crystal; space group; case; functional; remark; result
(010) ordered In0.875Al0.125Sb surface; Pc; from the bulk band edges; ML-r2SCAN+rVV10; -; ionization energy 4.71 eV
glassy Si10Te18S72; -; -; ML-r2SCAN+D3; a learned potential made the glass; formation energy -0.11 eV per atom
YAgSe2; P2_12_12_1; temperature: 300 K; ML-r2SCAN; -; isotopically pure κph 0.83 W m-1 K-1
YSe(100)/PdSe2(001) contact; -; -; ML-r2SCAN+rVV10 with HSE06 band edges; this method failed a lab check; electron barrier height 0.29 eV
ScNb3S6; P6_322; substitutional W impurity at the Nb site (WNb); ML-DD-RSH-CAM; further charges may be stable; trap level Et − Ev (0/1-) 0.98 eV
La3In; Pm-3m; -; ML-PBEsol; -; modulus of rigidity (G) 21.1 GPa
Sr2Mn(BO3)2; C2/m; -; ML-r2SCAN+U; without LO-TO splitting; highest optical phonon frequency at Γ 1266 cm⁻¹
Ag2VO2(SbO4); P-1; substitutional Ni impurity at the vanadium site (Ni(V)), under the most favorable growth conditions for the defect; ML-r2SCAN with HSE06 band edges; further charges may be stable; midgap formation energy 2.96 eV